Surrogate-model predictions for known or invented materials.

With ML-r²SCAN+rVV10, we obtain for RbGa2RuO6(001) surface [Cmcm] an ionisation energy of 3.41 eV.
With ML-r²SCAN+rVV10, we obtain for Ca4LaPTe4(001) surface [I4/m] an ionisation energy of 4.52 eV.
With ML-r²SCAN, we obtain for the (120) face of silver metasilicate (Ag2SiO3) [P212121] an ionisation energy of 5.66 eV.
With ML-r²SCAN+rVV10, we obtain for the (001) surface of K2CaUSe4 [P2/m] an ionisation energy of 1.92 eV.